A fitted model's guesses for possibly hypothetical materials (not calculations)

amorphous Sb52La4Te44; ML-r2SCAN+rVV10 (remark: a learned potential made the glass); density 5.96 g/cm^3
film of a-Si₀.₆Ho₀.₄O₁.₈ on 4H-SiC; ML-r2SCAN with hybrid band edges (remark: a learned potential made the glass; this method failed a lab check; 4f levels left out); conduction band offset ΔE_c (positive if lower in 4H-SiC) 1.83 eV
B-Si-O-N glass (cation ratio B:Si = 52:48, N/(N+O) = 0.82); ML-r2SCAN+rVV10 (remark: a learned potential made the glass); energy of formation -1.28 eV atom⁻¹
Hf₀.₆Al₀.₂₅Zr₀.₁₅Ox glass; ML-r2SCAN with HSE06's shift (remark: a learned potential made the glass; this method failed a lab check); predicted Tauc gap 5.44 eV